Surrogate-model predictions

With ML-predicted r2SCAN+rVV10, we obtain for the monoclinic Gd3BiO3(100)/tetragonal CaHCl(001) interface a work of separation of 0.47 J/m².
Calculations on the cubic MgAu(111)/cubic BaO(100) interface with ML-predicted r2SCAN+rVV10 (remark: this method failed a lab check: work of separation) yield a work of separation of 1.11 J/m².
Calculations on Pm-3m BaNbO3(100) on P4mm BaTiO3(110) with ML-predicted r2SCAN+rVV10 (remark: this method failed a lab check: work of separation) yield a work of separation of 1.91 J/m².
Calculations on the tetragonal NbAs(001)/monoclinic TaSe3(001) interface with ML-predicted r2SCAN+rVV10 yield a work of separation of 3.23 J/m².
Calculations on P63/mmc Nb4AlC3(0001) on P63/mmc ZrNi3(10-10) with ML-predicted r2SCAN+rVV10 yield a work of separation of 4.88 J/m².
With ML-predicted r2SCAN+rVV10, we obtain for the cubic NaF(100)/tetragonal InGaP2(112) [zincblende (110)] interface a work of separation of 0.32 J/m².
Calculations on Pm-3n Mo3Ge(110) on R-3m PdCoO2(01-12) with ML-predicted r2SCAN+rVV10 yield a work of separation of 3.2 J/m².
With ML-predicted r2SCAN+rVV10, we obtain for the tetragonal CoSn2(101)/tetragonal MoSi2(001) interface a work of separation of 2.01 J/m².
With ML-predicted r2SCAN+rVV10, we obtain for the cubic TiTc(100)/hexagonal Ti2AlC(0001) interface a work of separation of 4.92 J/m².
Calculations on I4/mmm Na2HgO2(001) on Pa-3 PtAs2(110) with ML-predicted r2SCAN+rVV10 yield a work of separation of 0.45 J/m².
Calculations on Ba(110)/PdCoO2(01−12) with ML-predicted r2SCAN+rVV10 (remark: this method has passed no lab check, and failed one on pairs that react) yield a work of separation of 2.21 J/m².
Calculations on P213 RuSi(100) on P42/mnm SnO2(110) with ML-predicted r2SCAN+rVV10 yield a work of separation of 1.74 J/m².
With ML-predicted r2SCAN+rVV10, we obtain for the cubic Au(100)/cubic Co2MnSi(110) interface a work of separation of 2.98 J/m².
Calculations on the cubic La2O3(110)/cubic Rb2S(110) interface with ML-predicted r2SCAN+rVV10 yield a work of separation of 0.84 J/m².
With ML-predicted r2SCAN+rVV10, we obtain for the cubic YRh2(100)/cubic ScRh3(100) interface a work of separation of 4.13 J/m².
Calculations on I4/mmm La2BiO2(101) on P6/mmm YSi2(10-10) with ML-predicted r2SCAN+rVV10 yield a work of separation of 1.12 J/m².
Calculations on the tetragonal Zr9S2(001)/tetragonal In(110) interface with ML-predicted r2SCAN+rVV10 yield a work of separation of 2.82 J/m².
Calculations on CuAu(101) on V-ended VB2(0001) (aluminium diboride structure) with ML-predicted r2SCAN+rVV10 (remark: this method has passed no lab check, and failed one on pairs that react) yield a work of separation of 4.05 J/m².
Calculations on the orthorhombic Cr3C2(001)/tetragonal NbTe4(110) interface with ML-predicted r2SCAN+rVV10 yield a work of separation of 2.25 J/m².
With ML-predicted r2SCAN+rVV10, we obtain for P21/c Co2Al9(001) on Pm-3m HfIr3(100) a work of separation of 7.49 J/m².
Calculations on Ru(0001)/TiSi-ended Ti5Si3(0001) with ML-predicted r2SCAN+rVV10 (remark: this method has passed no lab check, and failed one on pairs that react) yield a work of separation of 5.32 J/m².
Calculations on the orthorhombic SrSnO3(001)/cubic ZnAl2O4(110) interface with ML-predicted r2SCAN+rVV10 yield a work of separation of 2.98 J/m².
Calculations on W(110)/AlN(11−20) with ML-predicted r2SCAN+rVV10 (remark: this method failed its lab check) yield a work of separation of 2.63 J/m².
With ML-predicted r2SCAN+rVV10, we obtain for the cubic HfB12(100)/cubic LaMg3(100) interface a work of separation of 3.21 J/m².